Surrogate-model predictions for known or invented materials (not calculations)

| Crystal | Space group | Case | Functional | Remark | Result |
|---|---|---|---|---|---|
| non-crystalline Se44Cr21As19Te16 | - | - | ML-HSE06 | a learned potential made the glass | predicted gap without tail states 1.9 eV |
| monoclinic CdO7TiZn3 | C2/c | - | ML-HSE06, on the structure from r2SCANh | - | electronic permittivity in HSE06 4.0 |
| R-3m Sb(0001) on P-3m1 SrMg2As2(0001) | - | - | ML-r2SCAN+rVV10 with HSE06 band edges | this method failed a lab check | electron barrier 1.5 eV |
| tetragonal Ni2P2Sr | I4/mmm | - | ML-r2SCAN | - | resistivity at 300 K 29 μΩ cm |
| triclinic Co3Mg2O7 | P-1 | - | ML-r2SCAN+U | - | shear modulus 84 GPa |
| rhombohedral Al4Co2RhSr | R-3m | - | ML-r2SCAN | - | predicted band gap 0.0 eV |
| RaCaAsF | P4/nmm | F on As's site, in the growth that favours it most | ML-r2SCAN with HSE06 band edges | further charges may be stable | formation energy with Fermi level in mid gap 1.0 eV |
| Ta3Mn on amorphous Al2O3 with 2 O/nm² between them | - | - | ML-r2SCAN | a learned potential made the glass | unrelaxed work of separation 2.6 J/m² |
| Cd3Si on a HfSiO4 substrate | - | - | ML-r2SCAN | a learned potential made the glass | unrelaxed work of separation 0.5 J/m² |
| In0.5625Al0.125Ga0.3125Sb/AlxGa1−xSb (x = 0.8125) heterojunction, (001) orientation, at the in-plane lattice constant of InAs | - | - | ML-HSE06 with spin–orbit coupling | this method failed a lab check | hole barrier from the first layer into the second 0.5 eV |
| cubic Ag2AlTi3 | Fd-3m | - | ML-r2SCAN | - | predicted band gap 0.0 eV |
| Ac(111) [Fm-3m] grown on LuPd(110) [Pm-3m] | - | - | ML-r2SCAN+rVV10 | this method failed a lab check | work of separation 1.9 J/m² |
| Zn2BeWN4 | Pmn21 | - | ML-r2SCAN | - | predicted band gap 3.0 eV |
| triclinic Ir3Rh4S8Sb8Ti | P-1 | - | ML-HSE06 | - | electronic permittivity 16 |
| amorphous Al54Mg29Ta17 oxide | - | - | ML-r2SCAN | a learned potential made the glass | predicted gap with tail states 4.0 eV |
| tetragonal BP2Pt | I-42d | Pt hopping between interstitial positions, ion charge: 3, path: the easiest | ML-r2SCAN on a learned potential's paths | - | migration barrier 0.8 eV |
| V2C on InGaAs2(001) | - | - | ML-r2SCAN | - | interface energy 1.3 J/m² |
| rhombohedral CaF3Na | R3c | - | ML-r2SCAN | - | predicted band gap 7.4 eV |
| trigonal GdLa5O8 | P3m1 | - | ML-r2SCAN | - | hole mass 3.1 m_e |
| CaSn2Ni9 | R-3m | Ca and Sn on each other's sites, charge: 0 | ML-r2SCAN | - | energy to exchange two nearby atoms 0.9 eV |
| (331)-oriented cubic AsBa2InO6 surface | Fm-3m | from the bulk band edges | ML-HSE06 | - | ionization potential 6.3 eV |
| cubic CoZn4 | P213 | - | ML-r2SCAN, quasi-harmonic to first order | - | mean linear thermal expansion at 300 K by r2SCAN 18 10⁻⁶/K |
| LaCuB3O7 | Cmme | - | ML-HSE06 | - | predicted band gap 3.9 eV |
| cubic ordered In1.5Ga0.5O3 | Ia-3 | F incorporated on the O sublattice | ML-r2SCAN with HSE06 band edges | further charges may be stable | transition level above valence band (+1/0) 2.7 eV |
| hexagonal Zr (zirconium) | P6/mmm | dilute Zn impurity | ML-r2SCAN | - | heat of solution from its element -0.1 eV |
| Sn(100) on Li3PO4(010) (lithiophosphate structure) | - | - | ML-r2SCAN+rVV10 with HSE06 band edges | - | electron barrier 4.6 eV |
| cubic Cl6GaSc | Fm-3m | - | ML-HSEsol | - | predicted band gap 4.2 eV |
| zvyagintsevite (PbPd3) | - | (221) slab | ML-r2SCAN | - | surface energy 1.3 J/m² |
| bilayer Th2Se | - | - | ML-r2SCAN+rVV10 | this method failed a lab check | work of separation 0.41 J/m² |
| PdBi2 contact to monolayer MoSSe (S side down) | - | - | ML-r2SCAN+rVV10 | - | unrelaxed work of separation 0.4 J/m² |
| monoclinic AgAl2NaS4 | Pm | Al-on-S antisite | ML-r2SCAN+rVV10 with HSE06 band edges | further charges may be stable | transition level above valence band (+1/0) 1.2 eV |
| orthorhombic ordered YHg2As0.25P1.75 | Pmc21 | - | ML-r2SCAN | - | shear modulus 27 GPa |